Surrogate-model predictions

Crystal	Space group	System	Method	Remark	Result
cubic BN	-	first-neighbour pair formed by the B interstitial and the Ti_B substitutional defect	ML-HSE06	-	pair binding energy at total charge -2 2.89 eV
wurtzite GaN	P63mc	complex of Nb replacing a Ga atom and a vacancy on the Ga site	estimated HSE06	shallow levels aren't counted	transition level above valence band (+2/+1) 0.32 eV
Y3Al5O12	-	interstitial Cr atom, q = 0, garnet	ML-r2SCAN	-	rate-limiting migration barrier 0.67 eV
zinc-blende GaP	-	Sn_Ga-Zr_Ga complex	ML-HSE06	shallow levels aren't counted	transition level above valence band (+2/+1) 1.5 eV
wurtzite AlN	P63mc	nearest-neighbor pair of silicon at an aluminum site and carbon substituting for aluminum	ML-predicted HSE06	shallow levels aren't counted	CBM-referenced depth of ε(-1/-2) 1 eV
diamond cubic Si	Fd-3m	Li at a Si site next to N replacing a Si atom	ML-predicted HSE06	shallow levels aren't counted	0/-1 charge-state transition energy above the VBM 0.83 eV
wurtzite ZnO	P63mc	nearest-neighbor pair of substitutional C on the O sublattice and Al substituting for Zn	surrogate HSE06	-	binding energy (positive if they attract) (Al_Zn(+1) + C_O(-1) → Al_Zn–C_O(0)) 0.72 eV
bixbyite In2O3	Ia-3	S on O's site next to a vacancy of O	ML-predicted HSE06	-	binding energy of the +8 complex -2.74 eV
beta-Si3N4	-	C occupying one Si site as a nearest neighbour of the C-on-N substitution	surrogate HSE06	-	binding energy (positive if they attract) (C_N(-1) + C_Si(0) → C_N–C_Si(-1)) 1.34 eV
monoclinic HfO2	-	S-on-O substitution and the Fe_Hf substitutional defect on neighbouring sites	ML-HSE06	-	complex binding energy with E_F at the host's own trapped hole's level 0.62 eV
ZnTe	-	interstitial Sn atom in charge state 0, zinc-blende	surrogate HSE06	-	rate-limiting migration barrier 0.74 eV
zinc-blende CdTe	F-43m	complex of an I atom occupying a Te site and interstitial Fe	ML-estimated HSE06	-	charge-conserving binding energy for I_Te(+1) + Fe_i(+2) → I_Te–Fe_i(+3) -0.57 eV
HfSiO4	I41/amd	-2 state of Se_O bound to a nearest-neighbour O vacancy, zircon-type	surrogate r2SCAN	-	migration enthalpy 4.37 eV
rutile GeO2	-	0 state of S on the O site paired with a O vacancy	ML-r2SCAN	-	migration enthalpy 4.24 eV
α-quartz SiO2	-	mobile interstitial C carrying total charge +2	estimated r2SCAN	-	diffusion barrier 1.58 eV
2H-MoS2	P63/mmc	Ag at a site normally held by Mo and the N-on-S substitution side by side	estimated HSE06	-	reaction energy gain for Ag_Mo(-2) + N_S(-1) → Ag_Mo–N_S(-3) -0.56 eV
4H-SiC	P63mc	nearest-neighbor pair of interstitial C and F at a C site	ML-predicted HSE06	-	charge-neutral pair binding energy 4.99 eV
tetragonal SrTiO3	I4/mcm	Ta on Ti's site next to a vacancy of Ti	surrogate HSE06	-	pair binding energy for a Fermi level at the conduction band's bottom 0.1 eV
crystalline InGaZnO4, with Ga and Zn ordered in rows	-	Cd on Zn's site next to Mg on Ga's site	ML-HSE06	shallow levels aren't counted	transition level above valence band (0/-1) 0.58 eV
bulk 2H-WS2	-	Na_W substitutional defect and Ga occupying one W site on neighbouring sites	ML-predicted HSE06	-	pair binding energy for a Fermi level at the valence band's top 1.21 eV
MgO	Fm-3m	Sr hopping via vacancies, rock-salt, on Mg's site, paired with a vacancy of Mg, charge -2	surrogate r2SCAN	-	migration barrier 2.45 eV
monoclinic ZrO2	-	O atom at an interstitial site beside Te at an O site	ML-HSE06	shallow levels aren't counted	thermodynamic charge transition level (+6/+4) from the valence band 0.49 eV
corundum (Al2O3)	-	C-on-Al substitution and one Sn atom in place of a host Al atom on neighbouring sites	ML-HSE06	-	binding energy (positive if they attract) (C_Al(0) + Sn_Al(+1) → C_Al–Sn_Al(+1)) 0.74 eV
β-Ga2O3	C2/m	aluminum atom occupying a gallium site beside substitutional silver on the gallium sublattice	ML-HSE06	shallow levels aren't counted	(0/-1) level measured from the valence band maximum 1.51 eV